Learned estimates of DFT results for real and hypothetical materials (not calculations)

We ran ML-r²SCAN+rVV10 with HSE06 band edges on ZnSe(100) (F-43m) on a Ba2CaWO6(112) (I4/m) substrate and found that its valence band step from Ba2CaWO6 to ZnSe is 2.35 eV.
When SrN2O6(100) (Pa-3) on a La2O3(0001) (P-3m1) substrate is calculated with ML-r²SCAN+rVV10 with HSE06 band edges, the valence band step from La2O3 to SrN2O6 is -2.44 eV.